Estimates for ideal, clean interfaces

Calculations on the Th(110)/Sc₂O₃(110) interface with ML-r2SCAN+rVV10 (remark: this method failed a lab check: work of separation) yield a work of separation of 2.1 J/m². Calculations on the BaO₂(001)/SiSe₂(010) interface with ML-r2SCAN+rVV10 yield a work of separation of 0.3 J/m². Calculations on the TbHg(100)/WSi₂(101) interface with ML-r2SCAN+rVV10 yield a work of separation of 3.4 J/m². With ML-r2SCAN+rVV10, we obtain for P-6m2 WC(11-20) on Cmc21 Si2N2O(100) (remark: this method failed a lab check: work of separation) a work of separation of 3.2 J/m².